Properties predicted by machine learning for materials that may not exist (not first-principles results)

ML-r2SCANh run on Ge3NiO9Ra2 (space group Pca2_1, no. 29) (remark: without LO-TO splitting) finished: highest Γ-point phonon frequency = 873 cm^-1
ML-HSE06 run on Cl3La3Na9O19PW3 (space group P-1, no. 2) (remark: without LO-TO splitting) finished: highest Γ-point phonon frequency = 1059 cm^-1
ML-r2SCAN run on Mn3Sn2O7 (space group Cmc21) (remark: without LO-TO splitting) finished: highest Γ-point phonon frequency = 654 cm^-1
ML-r2SCAN+rVV10 run on GaNOZn (space group Pca2_1, no. 29) (remark: without LO-TO splitting) finished: highest Γ-point phonon frequency = 697 cm^-1